Machine-learning estimates, not calculations

When Mo on interstitial sites, q = +1 in Al2O3 (corundum) is calculated with surrogate HSE06, the migration barrier is 3.03 eV.
We ran ML-estimated HSE06 on the C_i-K_i complex in polar orthorhombic HfO2 (remark: shallow levels aren't counted) and found that its (+5/+1) level measured from the valence band maximum is 2.96 eV.
We ran ML-estimated HSE06 on cadmium substituting for gallium paired with tin at a gallium site in monoclinic Ga2O3 (remark: shallow levels aren't counted) and found that its energy of the +1/0 transition above the valence band top is 0.57 eV.
When Co at an interstitial site adjacent to vanadium at an interstitial site in GaN is calculated with ML-predicted HSE06, the association energy (neutral pair from neutral constituents, energy cost of separating the pair) is 0.96 eV.
We ran ML-predicted HSE06 on B at a site normally held by C and Mg at a site normally held by Si side by side in 4H-SiC (remark: shallow levels aren't counted) and found that its (+2/+1) level measured from the valence band maximum is 0.11 eV.
We ran ML-predicted HSE06 on a nearest-neighbor pair of a vacancy on the zinc site and yttrium at a zinc site in wurtzite ZnO in P63mc and found that its charge-conserving binding energy for Y_Zn(+1) + v_Zn(0) → Y_Zn–v_Zn(+1) is 0.54 eV.
When the Si_S-H_i complex in bulk 2H-MoS2 is calculated with ML-predicted HSE06, the binding energy evaluated at the conduction band's bottom is 1.51 eV.
When migration of interstitial Ba in GeO2 in P3121 (α-quartz, charge +2) is calculated with surrogate r2SCAN, the migration energy is 0.43 eV.
We ran ML-estimated HSE06 on a N atom at an interstitial site beside a F interstitial in bixbyite In2O3 and found that its binding energy associated with F_i(0) + N_i(+2) → F_i–N_i(+2) is 0.97 eV.
When C in place of one O atom paired with a Co interstitial in C-type Y2O3 is calculated with estimated HSE06, the binding energy (Fermi level at the conduction band's bottom) is 0.29 eV.
We ran estimated DFT-HSE06 on Ti at the Zr position neighboring the vanadium interstitial in m-zirconium dioxide (remark: shallow levels aren't counted) and found that its E(+2/+1) - E_VBM is 2.99 eV.
When I on Si's site next to interstitial vanadium (V, which isn't a vacancy) in diamond cubic Si in Fd-3m is calculated with ML-HSE06, the binding energy Eb ((I(Si)–vanadium(i))^0 from I(Si)^0 + vanadium(i)^0, isolated defects minus complex) is 1.39 eV.
When Y on the Sc site paired with a Sc vacancy carrying total charge -3 in Sc2O3 in Ia-3 (bixbyite) is calculated with surrogate HSE06, the migration energy is 2.82 eV.
When Ca atom at an interstitial site with charge +2 in InGaZnO4 in P2/m (ordered crystalline) is calculated with ML-estimated r2SCAN, the migration barrier is 1.1 eV.
We ran surrogate HSE06 on a complex of Re in place of one Ga atom and Sc substituting for Ga in zinc-blende GaAs in F-43m (remark: shallow levels aren't counted) and found that its +2/+1 charge-state transition energy above the VBM is 0.23 eV.
We ran surrogate HSE06 on a nearest-neighbor pair of Li in place of one Cd atom and a Br_Te substitution in zinc-blende CdTe in F-43m and found that its charge-conserving binding energy for Br_Te(+1) + Li_Cd(-1) → Br_Te–Li_Cd(0) is 0.61 eV.